Estimates, from a fitted model

For each compound: ML-estimated band gap [eV]; ML-estimated bulk modulus [GPa]; ML-estimated volume per atom [Å³ per atom]; ML-estimated Debye θ [K]; ML-estimated melting point [kelvins]
CrLiSe2: 0.94 52 18.20 290 1345
CdCsDyS3 (space group #63): 3.20 29.4 28.1 200 1479
CeIr4P12: 0.43 174 15.88 450 1815
Si0.6Ge0.4C: 2.70 215 10.98 910 2318
Ga6S7: 2.63 35.1 21.9 260 1267
Cs2Ge2Hg3S8: 2.80 21.6 28.0 150 916
NaMgAs0.8P0.2: 1.36 38.8 22.8 350 1330
Al0.06In0.94GaP2: 1.98 78 22.5 360 1332
BeIn2Te4 (space group Fd-3m): 1.31 32.8 31.3 190 1056
Ga0.2Al0.8SiS: 1.90 43.2 21.1 370 1363
Cl4I2Rb2Te: 1.89 15.0 34.5 140 801
SnBi3.3Sb0.7Te7: 0.20 36.5 32.9 150 825
BaAg0.25K0.75B3S6: 2.89 21.3 22.7 220 945
Ba4.5Mg0.5Ga2Se8: 2.42 37.6 29.7 200 1443
Br2H4O8Zn: 4.89 30.9 11.66 300 537
Gd6O12W: 3.85 147 14.05 390 2331
LiN15: 5.75 8.4 14.31 220 202
Ag2ZnSn0.6Si0.4Se4: 1.61 49.8 24.9 190 1109
Rb2SnI0.29Br5.71 (space group #225): 2.54 12.6 34.7 130 802
Ba3In2As4: 0.85 39.3 31.3 210 1399
CsBi4S0.05Te5.95: 0.19 28.9 36.5 140 913
AgMgSe4V: 0.85 36.2 23.8 180 1027
K2ZnGe3Se8: 2.31 20.7 28.1 180 868
Rb2BaNb2S0.1Se10.9: 1.52 18.9 29.8 170 1012